Properties predicted by machine learning for possibly hypothetical materials (not simulated directly).

When rhombohedral CoCu3Te8 (space group No. 148) is calculated with ML-r2SCAN, the enthalpy of formation is -0.05 eV atom⁻¹.
We ran ML-r2SCAN with HSE06 band edges on a film of BaSi6 on Si(111) (remark: this method failed a lab check) and found that its n-type Schottky barrier is 0.66 eV.
When interstitial Sn in Be2SnS4 (space group Pnma) (in the growth that favours it most) is calculated with ML-r2SCAN with HSE06 band edges (remark: further charges may be stable), the formation energy (E_F = E_g/2) is 2.99 eV.
We ran ML-r2SCAN on monoclinic Nb2Sc4Ge3C3 (space group No. 15) and found that its predicted bandgap is 0.00 eV.